Calculated results with some random noise added

approximate HSE06 run on SnO2, interstitial Fe atoms carrying total charge +3, rutile, unpaired electrons: 5 finished: long-range migration barrier (along [0 0 1]) = 0.08 eV